Au(110) contact to 1L arsenene by ML-r²SCAN+rVV10 with HSE06 band edges (remark: this method failed a lab check) -> Schottky barrier height for electrons 0.65 eV
NbN(100) contact to 1L GaS by ML-r²SCAN+rVV10 with HSE06 band edges (remark: this method failed a lab check) -> Schottky barrier height for electrons 0.33 eV
PtTe contact to 1L BiOBr by ML-r²SCAN+rVV10 with HSE06 band edges (remark: this method failed a lab check) -> Schottky barrier height for electrons -0.04 eV
Nb(100) contact to 1L GaTe by ML-r²SCAN+rVV10 with HSE06 band edges (remark: this method failed a lab check) -> Schottky barrier height for electrons 1.19 eV
Pt3Sn(111) contact to 1L PtS2 by ML-r²SCAN+rVV10 with HSE06 band edges (remark: this method failed a lab check) -> Schottky barrier height for electrons 1.05 eV
Al(111) contact to 1L PtS2 by ML-r²SCAN+rVV10 with HSE06 band edges (remark: this method failed a lab check) -> Schottky barrier height for electrons 0.97 eV
VSe2 contact to 1L PtS2 by ML-r²SCAN+rVV10 with HSE06 band edges (remark: this method failed a lab check) -> Schottky barrier height for electrons 0.94 eV
Cu(110) contact to 1L antimonene by ML-r²SCAN+rVV10 with HSE06 band edges (remark: this method failed a lab check) -> Schottky barrier height for electrons 0.67 eV